Estimates for ideal, clean interfaces

| Crystal | Functional | Remark | Result |
|---|---|---|---|
| orthorhombic Pt2Ge3(100)/tetragonal La2O2Te(101) | ML-predicted r2SCAN+rVV10 | this method failed a lab check: work of separation | separation work 1.2 J/m² |
| tetragonal CoPt(100)/face-centered cubic Al(110) | ML-predicted r2SCAN+rVV10 | - | separation work 4.6 J/m² |
| hexagonal NbN(10-10)/cubic Laves phase LuIr2(110) | ML-predicted r2SCAN+rVV10 | - | separation work 3 J/m² |
| hexagonal Ti(10-11)/B2 PrCd(111) | ML-predicted r2SCAN+rVV10 | - | separation work 2.6 J/m² |
| orthorhombic LaGaO3(001)/orthorhombic perovskite NdRhO3(100) | ML-predicted r2SCAN+rVV10 | - | separation work 3.1 J/m² |
| cubic VN(100)/SnSe(010) [Cmcm] | ML-predicted r2SCAN+rVV10 | this method failed a lab check: work of separation | separation work 1 J/m² |
| antifluorite Ir2P(110)/tetragonal TaMoN(001) | ML-predicted r2SCAN+rVV10 | - | separation work 2.2 J/m² |
| tetragonal CoPt(101)/tetragonal Pd4Se(100) | ML-predicted r2SCAN+rVV10 | - | separation work 3.2 J/m² |
| AgMg(110) bonded to Ti2N(101) | ML-predicted r2SCAN+rVV10 | this method has passed no lab check, and failed one on pairs that react | ideal work of separation (W_sep) 2.2 J/m² |
| P63/mmc MoTe2(0001) on Immm Sr2PdO3(001) | ML-predicted r2SCAN+rVV10 | - | separation work 0.4 J/m² |
| Hf(0001) bonded to AlN(11−20) | ML-predicted r2SCAN+rVV10 | this method failed its lab check | ideal work of separation (W_sep) 2.7 J/m² |
| cubic Mo3Si(110)/orthorhombic RuGa2(111) | ML-predicted r2SCAN+rVV10 | this method failed a lab check: work of separation | separation work 4 J/m² |
| Pnma BaCu2Se2(001) on Pmn21 Cu2ZnSiS4(110) | ML-predicted r2SCAN+rVV10 | - | separation work 0.8 J/m² |
| Pmmn Ag3Sn(100) on P63/mmc Tl(0001) | ML-predicted r2SCAN+rVV10 | - | separation work 1.2 J/m² |
| monoclinic CuAl(11-2)/tetragonal SnF4(001) | ML-predicted r2SCAN+rVV10 | this method failed a lab check: work of separation | separation work 1.5 J/m² |
| cubic Ir(110)/orthorhombic GeSe(100) | ML-predicted r2SCAN+rVV10 | this method failed a lab check: work of separation | separation work 2.8 J/m² |
| cubic PbSe(110)/tetragonal CsAuCl3(112) | ML-predicted r2SCAN+rVV10 | - | separation work 0.3 J/m² |
| cubic LaCd(110)/cubic TmMg(100) | ML-predicted r2SCAN+rVV10 | - | separation work 1.9 J/m² |
| hexagonal LaZn5(0001)/cubic LaMg2(111) | ML-predicted r2SCAN+rVV10 | - | separation work 2.4 J/m² |
| NaCl-type PaN(100)/pyrochlore Gd2Ti2O7(110) | ML-predicted r2SCAN+rVV10 | this method failed a lab check: work of separation | separation work 2.1 J/m² |
| tetragonal Nb5Se4(100)/cubic BaTe(100) | ML-predicted r2SCAN+rVV10 | this method failed a lab check: work of separation | separation work 0.2 J/m² |
| orthorhombic perovskite SrNbO3(010)/cubic MgS(100) | ML-predicted r2SCAN+rVV10 | this method failed a lab check: work of separation | separation work 1 J/m² |
| monoclinic Ag2ZnSiO4(010)/orthorhombic PtF4(110) | ML-predicted r2SCAN+rVV10 | - | separation work 1.5 J/m² |
| Fm-3m NaCl(100) on P-3m1 HfSe2(0001) | ML-predicted r2SCAN+rVV10 | - | separation work 0.2 J/m² |
| hexagonal close-packed Lu(0001)/tetragonal Ti5Te4(110) | ML-predicted r2SCAN+rVV10 | - | separation work 2 J/m² |